# Neural-network predictions for real and hypothetical materials (not first-principles results)

We ran ML-r2SCAN with HSE06 band edges on interstitial Sm in CsSm(CO3)2 [C2/c] (in the growth that favours it most) (remark: further charges may be stable) and found that its formation energy with Fermi level in mid gap is 4.7 eV.
We ran ML-PBEsol on CsZr2O2N [P63mc] and found that its predicted band gap is 0.0 eV.
When amorphous 67.5ZrO2–25.2Ta2O5–7.3Nb2O5 (mol%) is calculated with ML-r2SCAN+rVV10 (remark: a learned potential made the glass), the density is 6.4 g/cm³.
We ran ML-r²SCAN on Cs5GaSb10O27F2 [P1] and found that its shear modulus is 35 GPa.
We ran ML-r2SCAN+U on CaMgNiF6 [P-31c] (remark: without LO-TO splitting) and found that its highest zone-center phonon is 522 cm-1.
We ran ML-r2SCAN+rVV10 with HSE06 band edges on LaAlO3(01-12) [R-3c] on SnSe(111) [Cmcm] and found that its valence offset (film less substrate) is -2.6 eV.
When Pd and Hf on each other's sites in Hf3Pd5 [P-31m] (charge: 0) is calculated with ML-r²SCAN, the energy to exchange two nearby atoms is 1.5 eV.
When Co2Ba8Al [C2/m] is calculated with ML-r²SCAN, the bulk modulus is 11 GPa.